These calculated values have been blurred a little, so none is exact.

For a Σ5(210) grain boundary in Rh with C in hole 1, approximate LDA (VASP, on a learned potential's structure, mesh ang: 32) gives the segregation energy per defect as about -0.35 eV.
Question: For a Σ11(113) grain boundary in Rh with P in hole 1, what is the segregation energy per defect in approximate r2SCAN (Ansatz, on a learned potential's structure, coarse mesh)? Answer: about -0.91 eV.
The approximate LDA (VASP, on a learned potential's structure) functional places the segregation energy per defect for a (10-15) ruthenium grain boundary (form 2) containing an interstitial sulfur impurity at position 1 at about -2.12 eV.
The segregation energy per defect that approximate r2SCAN (Ansatz, on a learned potential's structure, coarse mesh) assigns to a Σ13(510) Rh grain boundary with B at interstitial site 3 and B substituted at the tight site is about -0.33 eV.
This section concerns a Σ3(112) Rh GB with B inserted in cavity 1, whose segregation energy per defect in approximate r2SCAN (VASP, on a learned potential's structure, coarse mesh) is about -1.01 eV.
The segregation energy per defect that approximate r2SCAN meta-GGA assigns to a Σ5(210) grain boundary in Co with C in hole 1 and P for its tight atom, in a 2-fold cell is about -0.45 eV.
In approximate r2SCAN (Ansatz, on a learned potential's structure, mesh ang: 32), the segregation energy per defect associated with a Σ5(310) boundary in molybdenum modeled in a 2-fold cell with an interstitial oxygen impurity at site 1 is -1.7 eV.
The approximate r2SCAN meta-GGA data give the segregation energy per defect for a Σ11(113) grain boundary in Ir with substitutional P at the loose site in a 2-fold supercell as about -0.92 eV.
For a (10-11) grain boundary in Ru with O for its tight atom, the segregation energy per defect at the approximate r2SCAN (VASP, on a learned potential's structure, mesh ang: 45) level of theory is about -1.45 eV.
The segregation energy per defect that approximate LDA (VASP, on a learned potential's structure, mesh ang: 32) assigns to a (31-40) grain boundary in Ru with interstitial O at site 1 is -1.94 eV.
Applied to Co Σ3(111) GB + V_Co (tight site, 6× cell), approximate r2SCAN meta-GGA gives the segregation energy per defect as about -0.34 eV.
With approximate r2SCAN (Ansatz, on a learned potential's structure, mesh ang: 24), the segregation energy per defect for a Σ13(134) boundary in iridium with one nitrogen atom in interstice 3, another replacing the host atom at the tight site and fluorine replacing the host atom at the loose site is about -1.17 eV.
Within the approximate r2SCAN meta-GGA approximation, the segregation energy per defect for a Σ3(112) Rh GB with B inserted in cavity 1 takes the value about -0.64 eV.
Applied to the Ru (20-21) GB co-doped with P (interstitial position 1) and O (large-volume substitutional position), approximate r2SCAN (Ansatz, on a learned potential's structure, mesh ang: 32) gives the segregation energy per defect as -1.36 eV.
The approximate r2SCAN (VASP, on a learned potential's structure, cutoff ev: 450, mesh ang: 32) data give the segregation energy per defect for a Σ9(221) boundary in iridium with oxygen segregated to interstitial site 1 as about -0.58 eV.
Density functional theory with approximate r2SCAN (VASP, on a learned potential's structure, cutoff ev: 450, mesh ang: 32) puts the segregation energy per defect for a Σ13(510) grain boundary in Cu, second form, with O in hole 2 at about -1.15 eV.
Applied to a (11-22) grain boundary in Ru with interstitial O at site 3, approximate HSE06 (Ansatz, on a learned potential's structure, coarse mesh) gives the segregation energy per defect as -0.33 eV.
